Machine-learning estimates for known or invented materials (not simulated directly):

At the ML-r2SCAN+rVV10 level, Ba(110) on YVO4(110) (zircon type) (remark: this method failed a lab check) shows a work of separation (WoS) of 1.27 J m-2.

According to ML-r2SCAN+rVV10, Rh(001) on BeAl2O4(101) (olivine type) (remark: this method failed a lab check) has a work of separation (WoS) of 1.67 J m-2.

At the ML-r2SCAN+rVV10 level, Li(110) on CaMoO4(112) (scheelite structure) (remark: this method failed a lab check) shows a work of separation (WoS) of 1.42 J m-2.

According to ML-r2SCAN+rVV10, Li(110) on BaO(110) (rock salt structure) (remark: this method failed a lab check) has a work of separation (WoS) of 1.22 J m-2.

According to ML-r2SCAN+rVV10, Pd(111) on Si3N4(10−10) (α-silicon nitride structure) (remark: this method failed a lab check) has a work of separation (WoS) of 2.45 J m-2.

At the ML-r2SCAN+rVV10 level, CuAu(101) on ZrSi(210) (FeB type) (remark: this method failed a lab check) shows a work of separation (WoS) of 2.66 J m-2.

According to ML-r2SCAN+rVV10, Cu(001) on C-terminated MoC(0001) (tungsten carbide type) (remark: this method failed a lab check) has a work of separation (WoS) of 4.79 J m-2.

At the ML-r2SCAN+rVV10 level, Zn(0001) on Mg-ended KMgF3(001) (cubic perovskite structure) (remark: this method failed a lab check) shows a work of separation (WoS) of 0.36 J m-2.

At the ML-r2SCAN+rVV10 level, Tl(0001) on TiC(001) (rock salt type) (remark: this method failed a lab check) shows a work of separation (WoS) of 1.09 J m-2.

At the ML-r2SCAN+rVV10 level, Y(0001) on TiSi(001) (FeB type) (remark: this method failed a lab check) shows a work of separation (WoS) of 2.76 J m-2.

At the ML-r2SCAN+rVV10 level, Mg(0001) on In2O3(110) (bixbyite structure) (remark: this method failed a lab check) shows a work of separation (WoS) of 2.02 J m-2.

At the ML-r2SCAN+rVV10 level, Ta(110) on Mo-terminated Mo3Si(001) (A15 type) (remark: this method failed a lab check) shows a work of separation (WoS) of 4.63 J m-2.